Rough figures, taken from calculations and perturbed at random

monoclinic HfO2 in P21/c, no. 14, N-Ti pair (N_O–Ti_Hf)
functional: approximate HSE06
pairing energy (E_F = E_v + E_g/2, positive means attraction): 0.02 eV

wurtzite GaN in P63mc, As on N's site next to Sc on Ga's site
functional: approximate HSE06
pairing energy (neutral pair from neutral constituents, positive means attraction): -0.71 eV